This document contains no calculations or measurements, only machine-learned estimates of what each named method would give. Some random noise has been added.

In the surrogate r2SCAN description of the Mg-on-Si substitution sitting between the V3Si film and the Si(110) surface (remark: an idealized interface), the segregation energy (best interface site versus semiconductor bulk, negative values favour pile-up) is -2.8 eV.
For a layer of Cu(111) on a substrate of Fe2P-type Pd2Si(0001) with 1.2e15 atoms/cm² of B sandwiched between them (remark: not checked against measurements), the work of separation (relaxed, with the impurity staying on whichever surface gives the lower energy) at the surrogate r2SCAN level of theory is 2.0 J/m2.
If you need the minimum segregation energy (interface minus semiconductor interior, at the most favourable site) for S occupying one Si site at the interface of Cd on Si(001) (remark: an idealized interface), surrogate r2SCAN gives -2.6 eV.
The entry for the vanadium-on-Si substitution directly beside the Cu interstitial in SiGe (F-43m) records the surrogate HSE06 binding energy (neutral pair relative to its separate neutral parts, positive if bound) as 1.2 eV.
The predicted dopant segregation energy for Be at a site normally held by Si sitting between the Nb2Se3 (relaxed from COD 2107255) film and the Si(110) surface (remark: an idealized interface), using surrogate r2SCAN, is -2.1 eV.
For an interstitial W atom located at the Si(111)/YRh boundary (remark: an idealized interface), we find the surrogate r2SCAN interface segregation energy (referenced to the dopant inside the semiconductor, negative if the best interface site attracts it) to be -1.5 eV.
